Rough figures, taken from calculations and perturbed at random

[approximate HSE06] 4H-SiC, vacant Si site beside a vacancy on the C site (remark: v_Si can rearrange into a lower defect): defect-pair binding energy for v_C(0) + v_Si(-3) → v_C–v_Si(-3) = 3.52 eV